Surrogate-model predictions

When tetragonal GeO2 (101) with a cubic PbSe (111) overlayer is calculated with ML-r2SCAN+rVV10, the W_sep is 0.44 J/m².